Estimated by a model fitted to DFT

zinc-blende gallium(III) arsenide (space group F-43m, cubic), Na_Ga-Al_Ga associate / ML-predicted HSE06 (remark: shallow levels aren't counted) / (−1/−2) CTL above the VBM: 0.35 eV
tetragonal hafnium orthosilicate (space group I41/amd, tetragonal), S_O-P_Hf associate / surrogate HSE06 / pairing energy (positive means attraction) for P_Hf^+1 + S_O^0 -> (P_Hf–S_O)^+1: 1.55 eV
ferroelectric orthorhombic hafnium dioxide, Co_i-La_Hf associate / ML-estimated HSE06 / pairing energy (positive means attraction) for La_Hf^-1 + Co_i^-2 -> (La_Hf–Co_i)^-3: 0.31 eV
diamond (carbon), O_i-C_i associate / ML-estimated HSE06 (remark: shallow levels aren't counted) / (+1/0) CTL above the VBM: 1.23 eV